# Learned estimates of DFT results for real and hypothetical materials

formula & space group & system & theory & result \\
\hline
Mo4Nb(20-1) surface & C2/m, monoclinic & - & an ML model of the study of adsorption in HSE06+D4 (starting from r2SCAN's structures) & HSE06+D4 adsorption energy of sulfur -3.3 eV \\
ScPt2(210) surface & Pnma, orthorhombic & - & ML-RPBE & hydrogen adsorption energy calculated with the RPBE functional -0.4 eV \\
RhAsSb & P21/c & (011) surface & an ML model of the study of adsorption in HSE06+D4 (starting from r2SCAN's structures) & HSE06+D4 adsorption energy of hydrogen -0.3 eV \\
V5Ag2Te4AuS(0001) surface & R-3m, rhombohedral & - & ML-BEEF-vdW, on RPBE's structures & E_ads(H) from BEEF-vdW 0.4 eV \\
YPt9In4 & P63/mmc & (21-30) surface & an ML model of the study of adsorption in HSE06 (starting from r2SCAN's structures) & E_ads(H) from HSE06 -0.8 eV \\
SrPd3Si2 & Imma & (100) surface & ML-RPBE & hydrogen adsorption energy calculated with the RPBE functional -0.3 eV \\
ScLi2YTe4(100) surface & P2/m, monoclinic & - & ML-DFT-r2SCAN & r²SCAN adsorption energy of H 1.1 eV \\
ThBi25Pb2AsSe27(001) surface & Cm, monoclinic & - & an ML model of the study of adsorption in HSE06 (starting from r2SCAN's structures) & E_ads of COOH (HSE06) 0.0 eV \\
Ag10Mg25Y3La2Se40(0001) surface & R-3m, rhombohedral & - & an ML model of the study of adsorption in HSE06+D4 (starting from r2SCAN's structures) & HSE06-D4 adsorption energy of OH 0.9 eV \\
Li2Ti2NbB2 & P63/mcm & (10-10) surface & ML-RPBE & hydrogen adsorption energy calculated with the RPBE functional -0.9 eV \\
Tb4Co2As3 & P2/m & (001) surface & ML-RPBE & RPBE E_ad(CO) -1.3 eV \\
Nb7Ni7PtRh & Cmcm & (011) surface & an ML model of the study of adsorption in HSE06 (starting from r2SCAN's structures) & E_ads(O) from HSE06 -2.1 eV \\
Sr3SbGe2(11-20) surface & P-62m, hexagonal & - & an ML model of the study of adsorption in HSE06 (starting from r2SCAN's structures) & E_ads(S) from HSE06 -2.0 eV \\
Cu3NiZr8(001) surface & P4/mmm, tetragonal & - & ML-RPBE & oxygen adsorption energy calculated with the RPBE functional -2.6 eV \\
C7H13ClOPdS(001) surface & P-1, triclinic & - & ML-RPBE & RPBE E_ad(CO) 0.0 eV \\
Fe2IrGa & F-43m & (110) surface & ML-DFT-r2SCAN & *OH adsorption energy ΔE from r2SCAN -0.6 eV \\